{"formula": "Ir-Pt-Sn compound IrPt₂Sn₄", "sg": "R3̄m, no. 166", "xc": "ML-DFT (r2SCAN)", "modulus of rigidity (G) [GPa]": 45}